Estimates, from a fitted model

For each compound: ML-estimated bandgap [electron volts]; ML-estimated static dielectric constant
La0.9Sm0.1I3O9, 4.38 11.5
Li3PrAs2, 0.87 22.3
Li2.97Zn0.03FeN2 [Ibam], 1.53 15.1
Zn0.95Co0.05OP0.08, 3.23 9.6
Tl2Hg2.4Zn0.6S4, 1.98 25.1
Ta0.85Nb0.15IrSn, 1.53 24.7
Au3Lu2MgP3S16, 2.21 10.2
Ba2As6.95N0.05Cl, 1.38 14.7
Cu2Mg0.01Zn0.99SnSe4, 1.01 12.3
K2NbCu0.95Na0.05Se4, 2.20 8.1
AgNaMgGeTe3.94Se0.06, 0.95 13.4
DyKTe2, 2.28 11.5
CaO6SZr, 5.51 11.6
Al2GeSe8Sr3, 2.53 11.0
Ag2ZnSnTe3.7Se0.3, 0.76 12.3
H2O2Sr, 6.17 8.1